Estimates, from a fitted model

Table. ML-estimated bulk modulus [GPa].
tellurium hexafluoride (TeF6) is 8.8
Eu5AsO5 is 86
Mn3P4H12Cl2O16 is 43.2
ZrH2C is 121
HoTlNi is 90
MnLiSb is 35.2
YbIn2 is 52
Ge(HS)2 (P-3m1) is 10.8
VLa is 49.3
Al4Ti3I12 is 13.1
MnZn3O4 is 132
CrRuB is 298
EuHg9I2Se6Br6 is 22.1
Sm2Ti2Se2O5 is 110
Li3Hg2I7 is 14.4
palladium pernitride (PdN2) is 127
H2CrS4 (Pnma) is 16.7
As2Se is 34.5
YOs (Pm-3m) is 140
Sc0.3Y0.7As (Fm-3m) is 80
Zn11Co1.7Pd0.3 is 110
Ba0.9Sr0.1H2 is 30.6
Rh0.6Ir0.4Pt is 289
MgNi3 (P4/mmm) is 132
Li0.1Ni0.9O is 180
BaHo2Se4 is 56
YbPtO3 is 196
Ho2Sn4CN6 (P21/c) is 78
Li3Eu3Sb4S12 is 41.2
Nd2MgSnO6 is 154
RbRh2As2 is 49.6
Dy4Pr2Sn4NiO18 is 171